Estimates for ideal, clean interfaces

Q: What does ML-predicted r2SCAN+rVV10 give for a cubic Fe (110)/cubic Rb2TeCl6 (110) junction (remark: this method failed a lab check: work of separation)?
A: The work of separation is 1.55 J/m².

Q: What does ML-predicted r2SCAN+rVV10 give for Pm-3m LaMg(100) on Pm-3m PrCd(110)?
A: The work of separation is 1.63 J/m².

Task: estimate the ML-predicted r2SCAN+rVV10 result for a tetragonal HfO2 (101)/trigonal Mg3Nb6O11 (0001) junction.
Answer: work of separation 1.52 J/m²

Q: What does ML-predicted r2SCAN+rVV10 give for a hexagonal NbAu2 (11-20)/hexagonal Hf (10-11) junction?
A: The work of separation is 4.27 J/m².

Task: estimate the ML-predicted r2SCAN+rVV10 result for a rhombohedral NiS (11-20)/orthorhombic Ag3Sn (001) junction.
Answer: work of separation 1.09 J/m²

Task: estimate the ML-predicted r2SCAN+rVV10 result for a cubic Nb3Sn (110)/orthorhombic ScGe (010) junction.
Answer: work of separation 3.07 J/m²

Q: What does ML-predicted r2SCAN+rVV10 give for a cubic AuZn (100)/tetragonal GeO2 (100) junction (remark: this method failed a lab check: work of separation)?
A: The work of separation is 1.65 J/m².

Task: estimate the ML-predicted r2SCAN+rVV10 result for a cubic BaNbO3 (110)/monoclinic Ni3Sn4 (001) junction.
Answer: work of separation 1.13 J/m²

Task: estimate the ML-predicted r2SCAN+rVV10 result for Fm-3m LiBr(100) on P63mc GaN(10-10).
Answer: work of separation 0.74 J/m²

Q: What does ML-predicted r2SCAN+rVV10 give for a cubic Pd13Te3 (100)/tetragonal TiAlN2 (001) [rock salt (100)] junction?
A: The work of separation is 2.63 J/m².

Task: estimate the ML-predicted r2SCAN+rVV10 result for Pn-3m Ag2O(110) on Fm-3m Rb2PtCl6(110).
Answer: work of separation 0.59 J/m²

Q: What does ML-predicted r2SCAN+rVV10 give for a Sr (111) coating on TaN-terminated Ta2N (10−11) (remark: this method has passed no lab check, and failed one on pairs that react)?
A: The work of separation is 1.74 J/m².

Task: estimate the ML-predicted r2SCAN+rVV10 result for a cubic CoGa (110)/cubic Ta3Al2C (110) junction.
Answer: work of separation 3.7 J/m²

Task: estimate the ML-predicted r2SCAN+rVV10 result for a Sn (100) coating on Sb2O3 (100) (remark: this method failed a lab check: a work of adhesion's change between two substrates).
Answer: work of separation 0.23 J/m²

Q: What does ML-predicted r2SCAN+rVV10 give for Pmna PdP2O6(210) on P-3m1 CaZn2P2(10-11)?
A: The work of separation is 1.36 J/m².

Task: estimate the ML-predicted r2SCAN+rVV10 result for a trigonal Ti3O (10-10)/trigonal Li2ZrF6 (10-10) junction (remark: this method failed a lab check: work of separation).
Answer: work of separation 1.16 J/m²

Q: What does ML-predicted r2SCAN+rVV10 give for P4/mmm BaNb4O6(001) on Pm-3m BaZrO3(100) (remark: this method failed a lab check: work of separation)?
A: The work of separation is 2.65 J/m².

Q: What does ML-predicted r2SCAN+rVV10 give for a cubic CaO (100)/tetragonal SrTiN2 (001) junction?
A: The work of separation is 0.59 J/m².

Q: What does ML-predicted r2SCAN+rVV10 give for P6/mmm YGa2(0001) on P21/m HfSe3(001) (remark: this method failed a lab check: work of separation)?
A: The work of separation is 2.47 J/m².

Q: What does ML-predicted r2SCAN+rVV10 give for a CuPd (110) coating on TiSi-terminated Ti5Si3 (0001) (remark: this method has passed no lab check, and failed one on pairs that react)?
A: The work of separation is 3.79 J/m².

Q: What does ML-predicted r2SCAN+rVV10 give for a 1T'-MoTe2 (001)/tetragonal YB4 (100) junction?
A: The work of separation is 0.87 J/m².

Task: estimate the ML-predicted r2SCAN+rVV10 result for a cubic ZrB12 (111)/fcc Rh (111) junction.
Answer: work of separation 5.86 J/m²

Task: estimate the ML-predicted r2SCAN+rVV10 result for Pm-3m TiIr3(100) on Pbam Ru5Si3(010).
Answer: work of separation 5.02 J/m²

Q: What does ML-predicted r2SCAN+rVV10 give for P6322 Ni3N(11-21) on P4/nmm LaCuOSe(101) (remark: this method failed a lab check: work of separation)?
A: The work of separation is 1.58 J/m².